Estimated by a model fitted to DFT

## monoclinic hafnia (space group P2_1/c), manganese–magnesium complex (Mn_{i}–Mg_{Hf})
estimated HSE06 results
association energy for (Mg_{Hf}-Mn_{i}) (q = +2) from Mg_{Hf} (q = -2) + Mn_{i} (q = +4) (> 0 is attractive): 3.23 eV

## diamond cubic Si (space group Fd-3m), interstitial Co next to interstitial Ni
ML-estimated HSE06 results
association energy for Fermi energy at the conduction band edge (> 0 is attractive): 0.18 eV

## beta-gallium(III) oxide, germanium–carbon complex (Ge_{Ga}–C_{O})
ML-estimated HSE06 results
association energy for neutral pair from neutral constituents (> 0 is attractive): 1.39 eV